formula  symmetry  method  optical reflectivity R at 450 nm [%]
TiAl₁₅Ga₆Sn₂  No. 155  ML-DFT-r2SCAN  79